Surrogate-model predictions

AlN (aluminium nitride), titanium–lithium defect pair (Ti_Al–Li_i) / estimated DFT-HSE06 (remark: shallow levels aren't counted) / (-/0) level relative to the valence band maximum 5.52 eV
hexagonal lanthanum sesquioxide, iodine–strontium defect pair (I_O–Sr_La) / ML-estimated DFT-HSE06 (remark: shallow levels aren't counted) / (2-/0) level relative to the valence band maximum 4.81 eV
theta-aluminum(III) oxide (C2/m, monoclinic), carbon–gallium defect pair (C_Al–Ga_O) / estimated DFT-HSE06 (remark: shallow levels aren't counted) / (0/2+) level relative to the valence band maximum 3.07 eV
4H-carborundum, boron–magnesium defect pair (B_Si–Mg_Si) / estimated DFT-HSE06 (remark: shallow levels aren't counted) / (-/0) level relative to the valence band maximum 0.7 eV
HfSiO4 (hafnium(IV) silicate) (I41/amd, tetragonal), iron–vacancy defect pair (Fe_Si–V_O) / surrogate DFT-HSE06 (remark: shallow levels aren't counted) / (0/+) level relative to the valence band maximum 2.88 eV
α-quartz SiO2 (P3221), F on O's site next to P on O's site / ML-estimated DFT-HSE06 (remark: shallow levels aren't counted) / (+/2+) level relative to the valence band maximum 1.61 eV
ceria (ceric oxide), indium–sodium defect pair (In_Ce–Na_Ce) / ML-DFT-HSE06 (remark: shallow levels aren't counted) / (2-/-) level relative to the valence band maximum 1.05 eV
alpha-quartz germanium(IV) oxide, oxygen–chlorine defect pair (O_Ge–Cl_i) / ML-predicted DFT-HSE06 (remark: shallow levels aren't counted) / (2-/-) level relative to the valence band maximum 5.22 eV
GaAs (gallium monoarsenide), gallium–tungsten defect pair (Ga_As–W_Ga) / surrogate DFT-HSE06 (remark: shallow levels aren't counted) / (-/0) level relative to the valence band maximum 0.93 eV
β-trisilicon tetranitride, nitrogen–silicon divacancy (V_N–V_Si) / ML-estimated DFT-HSE06 (remark: shallow levels aren't counted) / (-/0) level relative to the valence band maximum 1.26 eV
monoclinic hafnium(IV) oxide, rhenium–fluorine defect pair (Re_Hf–F_i) / ML-predicted DFT-HSE06 (remark: shallow levels aren't counted) / (2-/-) level relative to the valence band maximum 5.02 eV
InGaZnO4 (indium gallium zinc oxide) (P2/m, monoclinic), germanium–cobalt defect pair (Ge_In–Co_i), long-range-ordered alloy / estimated DFT-HSE06 (remark: shallow levels aren't counted) / (3+/4+) level relative to the valence band maximum 0.01 eV